| Formula | Method | Remark | Work of separation W_sep [J/m2] |
|---|---|---|---|
| RuAl(110) (Pm-3m)/Pd2Si(11-21) (P-62m) junction | ML-r2SCAN+rVV10 | this method failed a lab check | 3.8 |
| AlGaN2(100) (Pmc2_1) [wurtzite (11-20)]/AlNbO4(20-1) (C2/m) junction | ML-r2SCAN+rVV10 | this method failed a lab check | 1.2 |
| P-3m1 Ta2C(0001) on P-3m1 AgScSe2(10-12) | ML-r2SCAN+rVV10 | this method failed a lab check | 2.6 |
| Pnma SrZrO3(001) on Ia-3 Sc2O3(100) | ML-r2SCAN+rVV10 | this method failed a lab check | 1.9 |
| ZrO2(110) (Pca2_1)/CdS(11-20) (P6_3mc) junction | ML-r2SCAN+rVV10 | this method failed a lab check | 0.8 |
| Pm-3m TmMg(100) on I-42d CuInSe2(101) | ML-r2SCAN+rVV10 | this method failed a lab check | 3.0 |
| Al2O3(01-12) (R-3c)/BaAgSb(10-12) (P6_3/mmc) junction | ML-r2SCAN+rVV10 | this method failed a lab check | 0.9 |
| Zr5Te4(100) (I4/m)/AuZn(111) (Pm-3m) junction, fit 3 | ML-r2SCAN+rVV10 | this method failed a lab check | 1.2 |
| Ac2O3(0001) (P-3m1)/C(110) (Fd-3m) junction | ML-r2SCAN+rVV10 | this method failed a lab check | 1.6 |
| PbF2(111) (Fm-3m)/C(111) (Fd-3m) junction | ML-r2SCAN+rVV10 | this method failed a lab check | 1.5 |
| Lu(10-11) (P6_3/mmc)/Np(001) (Pnma) junction | ML-r2SCAN+rVV10 | this method failed a lab check | 3.0 |
| Ti(0001) (P6_3/mmc)/WP2(010) (Cmc2_1) junction, fit 3 | ML-r2SCAN+rVV10 | this method failed a lab check | 3.9 |
| Co2FeAl(100) (Fm-3m)/Ag4SiO4(101) (P4_2/n) junction | ML-r2SCAN+rVV10 | this method failed a lab check | 2.9 |
| TiSe(10-10) (P6_3/mmc)/HfO2(001) (P4_2/nmc) junction | ML-r2SCAN+rVV10 | this method failed a lab check | 1.0 |
| LiCl(100) (Fm-3m)/PbTiO3(210) (P4mm) junction | ML-r2SCAN+rVV10 | this method failed a lab check | 0.8 |
| R-3c Zr3O(10-11) on P63/mmc PdTe(10-10) | ML-r2SCAN+rVV10 | this method failed a lab check | 3.1 |